Machine-learning estimates, not calculations

formula & space group & system & method & result \\
\hline
diamond-cubic Ge & Fd-3m & tellurium atom occupying a germanium site paired with a Na_i interstitial & ML-predicted HSE06 & pair binding energy for a Fermi level at the valence band's top -0.54 eV \\
Hf0.5Zr0.5O2 in hafnia's polar orthorhombic form, with Hf and Zr in alternate (001) planes & - & Cd_Zr-Y_Zr complex & ML-HSE06 & binding energy with pair and constituents neutral 0.65 eV \\
sphalerite (ZnS) & - & Cl on S's site next to Na on Zn's site & surrogate HSE06 & pair binding energy (Cl_S(+1) + Na_Zn(-1) → Cl_S–Na_Zn(0)) 0.87 eV \\
α-quartz SiO2 & - & Be at a Si site paired with a H atom at an interstitial site & ML-estimated HSE06 & energy gain upon Be_Si(-1) + H_i(+1) → Be_Si–H_i(0) 2.51 eV \\
zinc-blende GaSb & - & first-neighbour pair formed by the Na_i defect and the Te_Sb substitutional defect & ML-HSE06 & reaction energy gain for Te_Sb(+1) + Na_i(+1) + 2 e⁻ → Te_Sb–Na_i(0) 0.05 eV \\
o-HfO2 & Pca21 & C on O's site next to Lu on Hf's site & ML-HSE06 & stabilization energy of the pair in C_O(+3) + Lu_Hf(-1) → C_O–Lu_Hf(+2) 0.73 eV \\
wurtzite GaN & P63mc & phosphorus in place of one gallium atom next to phosphorus at a nitrogen site & ML-estimated HSE06 & neutral binding energy 1.04 eV \\
zinc-blende InP & F-43m & Y at a site normally held by In and the V_P defect side by side & surrogate HSE06 & binding energy with the Fermi level at the valence band's top 0.04 eV \\
zinc-blende GaAs & - & complex of Si on the Ga site and interstitial Na & ML-HSE06 & binding energy when E_F lies at mid-gap -0.37 eV \\
β-Si3N4 & - & nearest-neighbor pair of S in place of one N atom and a S_N substitution & ML-estimated HSE06 & energy lowering upon pairing, S_N(-1) + S_N(-1) → S_N–S_N(-2) 0.5 eV \\
diamond cubic Si & Fd-3m & complex of an interstitial Li atom and H occupying one Si site at nearest-neighbour separation & ML-HSE06 & binding energy of the complex formed via H_Si(-1) + Li_i(+1) + 2 e⁻ → H_Si–Li_i(-2) 0.57 eV \\
diamond & - & extra Ni atom between lattice sites and S at a site normally held by C side by side & ML-predicted HSE06 & binding energy (positive if they attract) (S_C(0) + Ni_i(-1) → S_C–Ni_i(-1)) 2.49 eV \\
hexagonal La2O3 & P-3m1 & single O interstitial directly beside Mg on the La sublattice & ML-estimated HSE06 & stabilization energy of the pair in Mg_La(-1) + O_i(0) → Mg_La–O_i(-1) 0.33 eV \\
crystalline InGaZnO4, with Ga and Zn ordered in rows & - & nearest-neighbour pair of the Ag-on-Ga substitution and a single K interstitial & ML-HSE06 & equilibrium binding energy at the valence band's top 0 eV \\
rhombohedral LaAlO3 & R-3c & nearest-neighbor pair of interstitial Cu and a Mg atom occupying a La site & ML-estimated HSE06 & binding energy (attraction positive) for Mg_La(-1) + Cu_i(+3) → Mg_La–Cu_i(+2) 1.59 eV \\
alpha-Al2O3 & R-3c & nearest-neighbor pair of an O interstitial and a S atom occupying an O site & surrogate HSE06 & binding energy (positive if they attract) (S_O(+2) + O_i(0) → S_O–O_i(+2)) 2.25 eV \\